- monoclinic Mg2SrO3 (C2/m), Sr and Mg on each other's sites, charge: 0: ML-r2SCAN formation energy of a close antisite pair 0.44 eV
- CsCl-type FeTi, Fe and Ti on each other's sites, charge: 0: ML-r2SCAN formation energy of a close antisite pair 3.35 eV